Machine-learning estimates for known or invented materials (not simulated directly)

Calculations on the ZnO(10−10) (wurtzite type)/Pt(111) interface with ML-r2SCAN+rVV10 with HSE06 band edges yield an electron injection barrier of 0.72 eV.

Calculations on Zn(0001) on AlF3(10−10) (rhombohedral trifluoride structure) with ML-r2SCAN+rVV10 with HSE06 band edges yield an electron injection barrier of 1.89 eV.

With ML-r2SCAN+rVV10 with HSE06 band edges, we obtain for the Zr-terminated SrZrO3(101) (orthorhombic perovskite type)/CoAl(110) interface an electron injection barrier of 2.04 eV.

Calculations on the TiO2-terminated BaTiO3(001) (cubic perovskite type)/CuPd(110) interface with ML-r2SCAN+rVV10 with HSE06 band edges yield an electron injection barrier of 0.25 eV.

Calculations on the CaF2(110) (fluorite type)/CoAl(110) interface with ML-r2SCAN+rVV10 with HSE06 band edges yield an electron injection barrier of 3.82 eV.

Calculations on the Li2CO3(001) (zabuyelite type)/Ru(0001) interface with ML-r2SCAN+rVV10 with HSE06 band edges yield an electron injection barrier of 4.07 eV.

With ML-r2SCAN+rVV10 with HSE06 band edges, we obtain for the LaInO3(010) (orthorhombic perovskite type)/Cu(111) interface an electron injection barrier of 2.10 eV.

Calculations on the Y2O3(110) (bixbyite type)/V(110) interface with ML-r2SCAN+rVV10 with HSE06 band edges yield an electron injection barrier of 1.32 eV.

With ML-r2SCAN+rVV10 with HSE06 band edges, we obtain for Sr(001) on BaO-ended BaSnO3(001) (cubic perovskite structure) an electron injection barrier of -0.74 eV.

With ML-r2SCAN+rVV10 with HSE06 band edges, we obtain for the PbF2(111) (fluorite type)/Cu(001) interface an electron injection barrier of 2.16 eV.

With ML-r2SCAN+rVV10 with HSE06 band edges, we obtain for the Li2O(111) (antifluorite type)/Sr(001) interface an electron injection barrier of 3.29 eV.

With ML-r2SCAN+rVV10 with HSE06 band edges, we obtain for the LiYF4(112) (scheelite type)/Rh(111) interface an electron injection barrier of 4.57 eV.